The (110) facet of Ba2ZrO4 (Pbam) was studied in ML-r2SCAN meta-GGA, where its predicted energy gap at the surface equals 2.62 eV. Within ML-r2SCAN+rVV10, MgSnSbP (I2_12_12_1) (calculated at 300 K) is found to have a lattice thermal conductivity along the c axis of 7.1 W/(m K).